crystal	space group	case	theory	remark	result
Bi<sub>2</sub>CuCd	#129	(101) face	ML-RPBE	-	energy of nitrogen adsorption with the revised Perdew–Burke–Ernzerhof (RPBE) functional 1.74 eV
a-Fe<sub>40</sub>Cu<sub>36</sub>Si<sub>24</sub>	-	-	ML-r²SCAN	a learned potential made the glass; the modulus is about 15% above a fully relaxed glass's	Young's modulus of elasticity 132 GPa